Rough figures, taken from calculations and perturbed at random

| Compound | Symmetry | Case | Method | Remark | Result |
|---|---|---|---|---|---|
| 4H-SiC | P63mc | P on Si's site next to a vacancy of Si | approximate HSE06 | P_Si–v_Si(+1) can rearrange into a lower defect; P_Si–v_Si can rearrange into a lower defect | charge-state transition level (0/+1) referenced to the VBM 1.06 eV |
| alpha-Al2O3 | R-3c | N on O's site next to N on O's site | approximate HSE06 | - | charge-state transition level (0/+1) referenced to the VBM 2.3 eV |
| monoclinic ZrO2 | P21/c | Ga on Zr's site next to Hf on Zr's site | approximate HSE06 | the host may rearrange around Ga_Zr–Hf_Zr(+2); the host may rearrange around Ga_Zr(+2) | pairing energy (energy cost of separating the pair) for Ga_Zr^{+2} + Hf_Zr^{0} -> (Ga_Zr-Hf_Zr)^{+2} 0.07 eV |
| diamond cubic Si | Fd-3m | Au on Si's site next to interstitial Si | approximate HSE06 | - | pairing energy (energy cost of separating the pair) for Au_Si^{-1} + Si_i^{0} -> (Au_Si-Si_i)^{-1} 3.28 eV |
| wurtzite AlN | P63mc | C on N's site next to a vacancy of Al | approximate HSE06 | C_N–v_Al(+3) can rearrange into a lower defect; C_N–v_Al(+3) may not be converged; C_N–v_Al(+2) can rearrange into a lower defect; C_N–v_Al(+2) may not be converged; C_N–v_Al can rearrange into a lower defect | charge-state transition level (+2/+3) referenced to the VBM 0.74 eV |
| rutile tin dioxide | - | interstitial Fe diffusion, q = +2, unpaired electrons: 4 | approximate r2SCAN | In r2SCAN, at the highest saddle, a mostly filled level lies 0.29 eV above the host's conduction edge, so with that method's gap the defect may not hold this charge there | migration barrier along [0 0 1] 0.19 eV |
| low quartz (silica) | - | Zr_Si–O_i | approximate HSE06 | - | pairing energy (energy cost of separating the pair) for Zr_Si^{0} + O_i^{+1} + h⁺ -> (Zr_Si-O_i)^{+2} 1.36 eV |
| beta-Si3N4 | P63/m | B on Si's site next to interstitial H | approximate HSE06 | - | pairing energy (energy cost of separating the pair) for neutral defects 4.84 eV |